Approximate values from a learned model for materials that may not exist (not simulated directly).

tetragonal ZrSiS(001)/tetragonal SrO$_{2}$(001) stack | ML-r2SCAN+rVV10 (remark: this method failed a lab check) | work of separation: 0.4 J/m²
HfN$_{2}$Nb in R-3m, no. 166, (0001) surface | ML-RPBE | adsorption energy of H by RPBE: -0.8 eV
InGaAs (87.5% In)/AlAsSb (50% Sb) heterojunction, pseudomorphic on InAs(110) | ML-HSE06+SOC (remark: this method failed a lab check) | electron barrier from the first layer into the second: 1.2 eV
B$_{2}$BaF$_{8}$ in C2/m, no. 12, fluorine interstitial | ML-r2SCAN with HSE06 band edges (remark: further charges may be stable) | transition level above valence band (+1/0): 1.3 eV
a-Te$_{0.6}$Si$_{0.36}$Ti$_{0.04}$O$_{2}$ | ML-r2SCAN+rVV10 (remark: a learned potential made the glass) | density: 4.5 g/cm³
I41/amd YSi2(001) on P4/mmm NbRu(101) | ML-r2SCAN+rVV10 (remark: this method failed a lab check) | work of separation: 3.7 J/m²
Rh3Ge2 in Cmcm | ML-r2SCAN+rVV10 | shear modulus: 73 GPa
CMnP$_{2}$Ti$_{3}$ in Fd-3m, no. 227, (211) surface | ML-PBEsol | surface energy: 2.3 J/m²
Rb3NaCr15PO26 in Cc | ML-r2SCAN+U (remark: without LO-TO splitting) | top optical phonon: 810 cm⁻¹
CsNa2C5BrO6 in P-1 | ML-r2SCAN | static permittivity: 5.3
V in an hcp Co matrix (T = 550 K) | ML-r2SCAN | free energy of segregation to grain boundaries: -0.2 eV
NbV7Ge2P10 in P-4 | ML-r2SCAN | energy of formation: -0.6 eV per atom
Ga$_{2}$O$_{6}$Sr$_{3}$ in Pc, no. 7, (010) surface | ML-r2SCAN | ionization potential: 4.6 eV
CaScPd2 in R-3m | ML-r2SCAN | bulk modulus: 75 GPa
CoPTa$_{2}$ in P2$_{1}$/m, no. 11, (001) surface | ML-r2SCAN | surface energy: 2.7 J/m²
Bi-II, dilute limit of Ga doping | ML-r2SCAN+rVV10 | heat of solution from its element: 0.4 eV